Estimates, from a fitted model

For each compound: ML-estimated Youngs modulus [gigapascals]; ML-estimated thermal conductivity [W/(m K)]; ML-estimated highest optical phonon frequency [cm⁻¹]; ML-estimated melting point [kelvins]; ML-estimated bulk modulus [gigapascals]
gadolinium barium aluminum oxide (Gd$_2$BaAl$_2$O$_7$) is 227 2.70 742 2100 155
Co-Ni-Ru compound CoNiRu is 274 46.3 256 1500 228
Co2NiP4 is 227 11.3 464 1300 168
barium titanium cobalt oxide (BaTi$_4$Co$_3$O$_{12}$) is 200 2.25 757 1700 155
Ni$_{0.988}$Ge$_{0.9163}$Sn$_{0.0797}$Al$_{0.016}$ is 159 35.5 305 1100 140
copper nickel lead sulfide (CuNi$_3$Pb$_2$S$_4$) is 69 8.4 361 1100 59
ZrCu2 is 119 21.8 231 1300 123
NbP2 (P6/mmm) is 280 18.0 456 1900 181
DyS$_4$As is 49.8 2.11 441 1200 43.2
Nb$_3$Si$_{0.02}$Ge$_{0.98}$ is 208 13.2 220 2200 172
cubic potassium zirconium vanadium carbide (KZr$_2$V$_3$C$_4$) (Fm$\bar{3}$m) is 236 20.6 701 2400 145
Yb-V-Al compound YbV$_4$Al$_8$ is 192 7.6 407 1700 116
In0.94C0.06N (P63mc) is 147 30.3 781 1600 131
Ti4NbNF4 is 185 4.62 615 1800 138
NaMn2Se4 is 34.7 1.88 249 1000 35.1
Pt-Au compound Pt$_3$Au$_7$ is 114 164 162 1400 203
lithium lanthanum thallium fluoride (Li$_2$La$_2$TlF$_9$) is 71 1.48 467 1100 62
hexagonal zirconium nickel silicide (Zr$_2$Ni$_3$Si) (P6$_3$/mmc) is 225 9.7 360 1800 167
titanium niobium carbide (Ti$_{0.24}$Nb$_{0.76}$C) is 494 45.9 648 3600 288
barium strontium cobalt oxide (Ba$_{0.05}$Sr$_{0.95}$CoO$_{2.5}$) is 132 2.63 666 1700 114
Sr$_3$NaTi$_3$NbO$_{12}$ is 181 1.72 852 1800 137
tungsten telluride (W$_2$Te) is 90 8.1 236 1900 80
TbSn1.5Ge0.5 is 97 17.5 189 1400 65
Nb$_7$SbO$_{16}$ is 174 1.84 872 1700 159